formula & space group & case & theory & isochoric heat capacity per unit volume [MJ/(m³ K)] \\
\hline
Sc2SiTe6C & Amm2 & at 300 K & ML-r²SCAN+rVV10 & 1.33 \\